Compound; Method; Remark; Valence offset (film less substrate) [eV]
orthorhombic indium phosphate (112)/cubic SnF3(100) interface; ML-r²SCAN+rVV10 with HSE06 band edges; -; -0.93
orthorhombic Cu2CdSiS4(010)/tetragonal thulium oxyiodide (001) interface, lattice match 2; ML-r²SCAN+rVV10 with HSE06 band edges; 4f levels left out; 0.71
P-4m2 Si3Ge(110) [diamond structure (100)] on F-43m SiC(110); ML-r²SCAN+rVV10 with HSE06 band edges; -; 1.42
tetragonal BaAl2Te4(100)/trigonal selenium(10-10) interface; ML-r²SCAN+rVV10 with HSE06 band edges; -; -0.25
orthorhombic yttrium scandate (100)/hexagonal molybdenum disulfide (0001) interface; ML-r²SCAN+rVV10 with HSE06 band edges; -; -1.35
monoclinic magnesium metagermanate (010)/hexagonal tungsten disulfide (0001) interface; ML-r²SCAN+rVV10 with HSE06 band edges; -; -2.52
P21/c ZrO2(11-1) on P63/mmc LiO(0001); ML-r²SCAN+rVV10 with HSE06 band edges; -; -2.24
P-6m2 GaSe(0001) on Imm2 SrSi6N8(010); ML-r²SCAN+rVV10 with HSE06 band edges; -; 1.41
R-3m RbNdS2(10-14) on I-42d CuBS2(110); ML-r²SCAN+rVV10 with HSE06 band edges; 4f levels left out; -0.10
tetragonal CuPN2(110)/orthorhombic yttrium borate (100) interface; ML-r²SCAN+rVV10 with HSE06 band edges; -; 2.63
Fm-3m KF(100) on Pm-3m Rb3AuO(110); ML-r²SCAN+rVV10 with HSE06 band edges; -; -4.95
cubic strontium oxide (100)/tetragonal strontium tungstate (001) interface; ML-r²SCAN+rVV10 with HSE06 band edges; -; 2.16
P-3m1 La2O2S(01-11) on P63/mmc MoSe2(0001), fit 2; ML-r²SCAN+rVV10 with HSE06 band edges; -; -0.55
rhombohedral lanthanum aluminate (0001)/orthorhombic ruthenium diarsenide (010) interface, lattice match 3; ML-r²SCAN+rVV10 with HSE06 band edges; -; -2.37
tetragonal tellurium dioxide (101)/tetragonal nickel fluoride (100) interface; ML-r²SCAN+rVV10 with HSE06 band edges; -; 1.02
tetragonal zinc fluoride (110)/tetragonal copper gallium sulfide (110) interface; ML-r²SCAN+rVV10 with HSE06 band edges; -; -4.03